Predictions of a model fitted to DFT for possibly hypothetical materials (not simulated directly):

the junction between AlGaAs (Al fraction 0.5) and In$_{0.0625}$Al$_{0.9375}$As$_{0.9375}$P$_{0.0625}$, (001) orientation, at the in-plane lattice constant of GaAs was studied in ML-HSE06 + SOC, where its predicted band gap of In$_{0.0625}$Al$_{0.9375}$As$_{0.9375}$P$_{0.0625}$ equals 1.9 eV.
Si0.1875Ge0.8125/Si0.125Ge0.84375Sn0.03125 on Si(110) was studied in ML-HSE06 + SOC, where its predicted band gap of Si$_{0.125}$Ge$_{0.84375}$Sn$_{0.03125}$ equals 0.35 eV.
the junction between In$_{0.0625}$Al$_{0.9375}$As$_{0.3125}$P$_{0.6875}$ and GaP, (001) orientation, at the in-plane lattice constant of GaP$_{0.9375}$Sb$_{0.0625}$ was studied in ML-HSE06 + SOC, where its predicted band gap of GaP equals 2.1 eV.
the junction between ZnCdSe (Zn fraction 0.875) and AlGaAs (Al fraction 0.5), (001) orientation, at the in-plane lattice constant of Zn$_{0.625}$Cd$_{0.375}$Se was studied in ML-HSE06 + SOC, where its predicted band gap of Al$_{0.5}$Ga$_{0.5}$As equals 1.7 eV.